Machine-learning estimates, not calculations

[estimated HSE06 hybrid DFT] HfO2 (Pca21), Ag on Hf's site next to W on Hf's site: binding energy of the complex for neutral pair from neutral constituents (positive means attraction) = 4.97 eV
[estimated HSE06 hybrid DFT] wurtzite GaN (P63mc), As on N's site next to Cu on Ga's site: binding energy of the complex for neutral pair from neutral constituents (positive means attraction) = 1.66 eV
[ML-predicted HSE06 hybrid DFT] 4H-SiC (P63mc, no. 186), S_C-Na_i: binding energy of the complex for neutral pair from neutral constituents (positive means attraction) = 0.46 eV
[surrogate HSE06 hybrid DFT] diamond cubic Si (Fd-3m, no. 227), C_Si-Lu_Si: binding energy of the complex for neutral pair from neutral constituents (positive means attraction) = 1.05 eV